Estimates for ideal, clean interfaces

compound & functional & remark & result \\
\hline
I4/mmm Ca4P2O(101) on I-42d CuInSe2(110) & ML-estimated r²SCAN+rVV10 & - & separation work 0.83 J/m^2 \\
I4/mmm In(101) on Pmn21 AgCu2PS4(110) & ML-estimated r²SCAN+rVV10 & this method failed a lab check: work of separation & separation work 0.51 J/m^2 \\
CaTi2O4(001)/Ga4GeO8(201) junction & ML-estimated r²SCAN+rVV10 & this method failed a lab check: work of separation & separation work 2.7 J/m^2 \\
ZnGeP2(100)/K3AuO(100) junction & ML-estimated r²SCAN+rVV10 & - & separation work 1.34 J/m^2 \\
Fm-3m Pt(100) on P4/nmm LiOH(001) & ML-estimated r²SCAN+rVV10 & this method failed a lab check: work of separation & separation work 0.45 J/m^2 \\
P6/mmm YSi2(10-11) on P63/mmc Ru(10-11) & ML-estimated r²SCAN+rVV10 & - & separation work 3.91 J/m^2 \\
Ag3Sn(100)/CoSn2(110) junction & ML-estimated r²SCAN+rVV10 & - & separation work 1.49 J/m^2 \\
Ba2ZnSb2(110)/TlSe(100) junction & ML-estimated r²SCAN+rVV10 & - & separation work 0.93 J/m^2 \\
TaB2(10-11)/TlF3(010) junction & ML-estimated r²SCAN+rVV10 & this method failed a lab check: work of separation & separation work 2.54 J/m^2 \\
P63/mmc Pm(0001) on Fm-3m LaMg3(100) & ML-estimated r²SCAN+rVV10 & - & separation work 1.84 J/m^2 \\
Be(0001) on a rutile-structured OsO2(101) substrate & ML-estimated r²SCAN+rVV10 & this method has passed no lab check, and failed one on pairs that react & ideal work of separation (W_sep) 3.82 J/m^2 \\
F-43m ScNiSb(110) on Pm-3m BaSnO3(100) & ML-estimated r²SCAN+rVV10 & - & separation work 2.38 J/m^2 \\
P-3m1 Ti2O(0001) on P-62m SrAs(10-10) & ML-estimated r²SCAN+rVV10 & this method failed a lab check: work of separation & separation work 2.35 J/m^2 \\
Nb3B4(001)/Al(111) junction & ML-estimated r²SCAN+rVV10 & - & separation work 3.61 J/m^2 \\
Al(111) on a fluorite-structured CoSi2(110) substrate & ML-estimated r²SCAN+rVV10 & this method has passed no lab check, and failed one on pairs that react & ideal work of separation (W_sep) 2.58 J/m^2 \\
BaHBr(001)/cubic CdSe(110) junction & ML-estimated r²SCAN+rVV10 & - & separation work 0.23 J/m^2 \\
I4/mmm ZrAl3(001) on P-3m1 La2O2S(01-11) & ML-estimated r²SCAN+rVV10 & this method failed a lab check: work of separation & separation work 1.23 J/m^2 \\
P4/mmm FePt(101) on P-3m1 MgO2H2(0001) & ML-estimated r²SCAN+rVV10 & this method failed a lab check: work of separation & separation work 0.39 J/m^2 \\
Tl(0001) on a TiSi2(010) (C49 type) substrate & ML-estimated r²SCAN+rVV10 & this method has passed no lab check, and failed one on pairs that react & ideal work of separation (W_sep) 1.32 J/m^2 \\
Pnma ZrGe(110) on Fm-3m NiSi2(111) & ML-estimated r²SCAN+rVV10 & - & separation work 2.06 J/m^2 \\
In(101)/SrCN2(11-20) junction & ML-estimated r²SCAN+rVV10 & this method failed a lab check: work of separation & separation work 0.55 J/m^2 \\
Im-3m Fe(110) on Pnma Sb2Se3(100) & ML-estimated r²SCAN+rVV10 & this method failed a lab check: work of separation & separation work 2.04 J/m^2 \\
Cmcm HfGe2(001) on C2/c LaNbO4(010) & ML-estimated r²SCAN+rVV10 & this method failed a lab check: work of separation & separation work 1.09 J/m^2 \\
P4/nmm PrOCl(001) on P-4m2 AlGaAs2(001) [zincblende (100)] & ML-estimated r²SCAN+rVV10 & - & separation work 0.48 J/m^2 \\
rhombohedral CuAlO2(11-20)/hexagonal MoS2(0001) junction & ML-estimated r²SCAN+rVV10 & - & separation work 0.52 J/m^2 \\
K(110) on Al-ended Ti2AlC(0001) (211 MAX structure) & ML-estimated r²SCAN+rVV10 & this method has passed no lab check, and failed one on pairs that react & ideal work of separation (W_sep) 0.73 J/m^2 \\
Y2BiO2(103)/VH2(111) junction & ML-estimated r²SCAN+rVV10 & - & separation work 1.18 J/m^2 \\
P6422 TaSi2(0001) on C2/c Ta2O5(100) & ML-estimated r²SCAN+rVV10 & this method failed a lab check: work of separation & separation work 1.66 J/m^2 \\
TiW(110) [bcc (110)]/KLaO2(10-14) junction & ML-estimated r²SCAN+rVV10 & this method failed a lab check: work of separation & separation work 1.17 J/m^2 \\
P21/m HfTe3(001) on Cmce BaB2Se6(001) & ML-estimated r²SCAN+rVV10 & this method failed a lab check: work of separation & separation work 0.28 J/m^2 \\
Nb3Si2(110)/YB12(111) junction & ML-estimated r²SCAN+rVV10 & - & separation work 5.13 J/m^2 \\
Nd2O2Se(01-11)/LiC(101) junction & ML-estimated r²SCAN+rVV10 & - & separation work 0.94 J/m^2 \\